Estimated by a model fitted to DFT

* GaSb(110) (F-43m) on a Ca2PI(10-14) (R-3m) substrate: ML-predicted r²SCAN+rVV10 work of separation 0.52 J/m²
* K2PdCl4(201) (P4/mmm) on an YN(100) (Fm-3m) substrate: ML-predicted r²SCAN+rVV10 work of separation 0.54 J/m²
* Im-3m V(110) on P63/mcm Sc5Ge3(10-11): ML-predicted r²SCAN+rVV10 work of separation 2.98 J/m²
* TaB(111) (Cmcm) on a ScGe2(010) (Cmcm) substrate: ML-predicted r²SCAN+rVV10 work of separation 3.38 J/m²